{"formula": "GaMnCo2", "sg": "P4/mmm", "xc": "ML-r2SCAN", "energy of the lowest plasmon mode [eV]": 17}